Estimates, from a fitted model

# ML-estimated thermal conductivity κ [W/(m K)]; ML-estimated volume per atom [Å³]
Ba4PbSe11Zr3: 0.53, 29
Li$_{3}$NbS$_{4}$: 2.50, 21
GaOCl: 6.4, 18.5
Bi$_{0.18}$Sb$_{1.82}$Se$_{2}$S: 0.72, 26
Fe$_{0.08}$Ag$_{0.1}$In$_{0.92}$Te$_{2}$Cu$_{0.88}$: 2.22, 30
Mg$_{5}$In$_{2}$Bi$_{6}$: 6.6, 30
GdTmO$_{3}$: 2.39, 14.0
Mg$_{2}$Si$_{0.07}$Ge$_{0.93}$ [Fm-3m]: 4.51, 22
KLi$_{2}$I$_{3}$: 0.84, 33
Rb4PbCl6: 0.473, 34
ZrNa$_{2}$PbSe$_{4}$: 0.83, 25
InSbTe: 1.10, 32
Yb$_{2}$Si$_{6}$Dy$_{2}$Lu$_{2}$O$_{21}$: 4.25, 12.7
KBiTe$_{2}$: 0.78, 36
FeCl: 3.18, 19.2
Tb$_{0.25}$Gd$_{0.75}$Ni$_{1.25}$As$_{2}$: 7.8, 17.6